These calculated values have been blurred a little, so none is exact

* polar orthorhombic HfO2, C on O's site next to C on O's site: approximate HSE06 (remark: a level of C_O–C_O may be missing) depth of the 0/-1 level below the CBM 2.02 eV
* wurtzite AlN (space group P63mc), Be on Al's site next to a vacancy of Al: approximate HSE06 (remark: Be_Al–v_Al(+1) can rearrange into a lower defect; the host may rearrange around Be_Al–v_Al(+1); Be_Al–v_Al can rearrange into a lower defect) CBM-referenced depth of ε(+1/0) 4.19 eV
* hexagonal La2O3, complex of substitutional Ge on the La site and the N-on-O substitution at nearest-neighbour separation: approximate HSE06 (remark: the host may rearrange around Ge_La–N_O(-2)) 0/-2 level below the conduction band minimum 1.8 eV
* wurtzite ZnO, Ag occupying one Zn site and the Na-on-Zn substitution side by side: approximate HSE06 CBM-referenced depth of ε(0/-1) 1.98 eV
* beta-Ga2O3 (space group C2/m), Be_Ga-V_O pair: approximate HSE06 distance of the +1/-1 level below the conduction band 0.59 eV
* alpha-Al2O3, C in place of one O atom: approximate HSE06 E_C − ε(0/-1) 4.46 eV